Machine-learning estimates, not calculations

ML-predicted r²SCAN+rVV10 run on orthorhombic NiSi (001)/monoclinic BiVO₄ (010) (remark: this method failed a lab check: work of separation) finished: W_sep = 1.5 J/m²
ML-predicted r²SCAN+rVV10 run on cubic KCl (110)/hexagonal SrCuAs (10-10) finished: W_sep = 0.4 J/m²
ML-predicted r²SCAN+rVV10 run on tetragonal Hf₃Te₂ (001)/tetragonal TiAl (101) finished: W_sep = 1 J/m²
ML-predicted r²SCAN+rVV10 run on Im-3m Fe(110) on F-43m BeTe(110) (remark: this method failed a lab check: work of separation) finished: W_sep = 1.6 J/m²
ML-predicted r²SCAN+rVV10 run on tetragonal Ca₄As₂O (101)/orthorhombic GeS (100) finished: W_sep = 0.9 J/m²
ML-predicted r²SCAN+rVV10 run on tetragonal BaNb₄O₆ (001)/rhombohedral CaCN₂ (01-12) (remark: this method failed a lab check: work of separation) finished: W_sep = 0.9 J/m²
ML-predicted r²SCAN+rVV10 run on TiSi₂ (010) [Cmcm]/hexagonal NbSi₂ (10-10) finished: W_sep = 3.3 J/m²
ML-predicted r²SCAN+rVV10 run on P-6m2 MoC(11-20) on P-3m1 Er2O2Se(01-11) (remark: this method failed a lab check: work of separation) finished: W_sep = 1.4 J/m²
ML-predicted r²SCAN+rVV10 run on Fm-3m Rh2P(110) on P63/mmc NiAs(10-11) finished: W_sep = 2.5 J/m²
ML-predicted r²SCAN+rVV10 run on Bi (0001) in contact with zinc blende-type SiC (110) (remark: this method failed its lab check) finished: W_sep = 1.2 J/m²
ML-predicted r²SCAN+rVV10 run on I4/mcm W5Si3(110) on P21/m MoTe2(001) finished: W_sep = 1.4 J/m²
ML-predicted r²SCAN+rVV10 run on rhombohedral Bi₂Te₃ (0001)/orthorhombic Rh₂O₃ (100) finished: W_sep = 1 J/m²
ML-predicted r²SCAN+rVV10 run on tetragonal Fe₂B (101)/rhombohedral Ti₅Al₂C₃ (0001) finished: W_sep = 4.8 J/m²
ML-predicted r²SCAN+rVV10 run on hexagonal Nb₃Se₄ (10-10)/tetragonal Sr₂ZnN₂ (110) (remark: this method failed a lab check: work of separation) finished: W_sep = 1.6 J/m²
ML-predicted r²SCAN+rVV10 run on orthorhombic Ti₆Ge₅ (010)/cubic Cu (111) finished: W_sep = 2.8 J/m²
ML-predicted r²SCAN+rVV10 run on P-421c Pd4Se(100) on P63/mmc SrAgP(10-10) (remark: this method failed a lab check: work of separation) finished: W_sep = 2 J/m²